Properties predicted by machine learning for possibly hypothetical materials (not simulated directly):

With ML-HSE06 + SOC, we obtain for the Zn0.4375Cd0.1875Mg0.375Se0.5625Te0.4375/Zn0.4375Cd0.0625Mg0.5Se heterojunction, strained to InP (001) (remark: this method failed a lab check) an electron barrier from the first layer into the second of -0.1 eV.
Calculations on In0.625Al0.0625Ga0.3125As0.8125Sb0.1875/In0.5Al0.5As on InP(110) with ML-HSE06 + SOC (remark: this method failed a lab check) yield an electron barrier from the first layer into the second of 0.4 eV.
Calculations on the In0.25Ga0.75As/InAs0.375P0.625 heterojunction, strained to InP (110) with ML-HSE06 + SOC (remark: this method failed a lab check) yield an electron barrier from the first layer into the second of 0.2 eV.
Calculations on the In0.8125Al0.1875P/Al0.0625Ga0.9375As0.1875Sb0.8125 heterojunction, strained to GaAs (001) with ML-HSE06 + SOC (remark: this method failed a lab check) yield an electron barrier from the first layer into the second of 0.1 eV.
With ML-HSE06 + SOC, we obtain for the InAs0.875Sb0.125/In0.9375Al0.0625As0.25P0.75 heterojunction, strained to In0.1875Al0.8125Sb (001) (remark: this method failed a lab check) an electron barrier from the first layer into the second of 0.4 eV.
Calculations on Al0.875Ga0.125P/Al0.25Ga0.75P on Al0.5Ga0.5P(001) with ML-HSE06 + SOC (remark: this method failed a lab check) yield an electron barrier from the first layer into the second of 0.4 eV.
With ML-HSE06 + SOC, we obtain for In0.4375Al0.5625As/In0.125Al0.5Ga0.375As0.25Sb0.75 on InP(001) (remark: this method failed a lab check) an electron barrier from the first layer into the second of 0.4 eV.
With ML-HSE06 + SOC, we obtain for the Si0.5Ge0.5/Ge0.9375Sn0.0625 heterojunction, strained to Si0.5Ge0.5 (001) (remark: this method failed a lab check) an electron barrier from the first layer into the second of 0.2 eV.
With ML-HSE06 + SOC, we obtain for the In0.0625Al0.75Ga0.1875As0.75P0.25/Al0.9375Ga0.0625As heterojunction, strained to GaAs (110) (remark: this method failed a lab check) an electron barrier from the first layer into the second of 0.0 eV.
Calculations on the InAs/Al0.3125Ga0.6875As0.9375Sb0.0625 heterojunction, strained to InP (001) with ML-HSE06 + SOC (remark: this method failed a lab check) yield an electron barrier from the first layer into the second of 0.6 eV.
Calculations on In0.25Ga0.75N/In0.3125Al0.25Ga0.4375N on GaN(0001) with ML-HSE06 + SOC (remark: this method failed a lab check) yield an electron barrier from the first layer into the second of 0.1 eV.
With ML-HSE06 + SOC, we obtain for the In0.5Al0.5As/In0.0625Ga0.9375As0.875P0.125 heterojunction, strained to InP (001) (remark: this method failed a lab check) an electron barrier from the first layer into the second of -0.3 eV.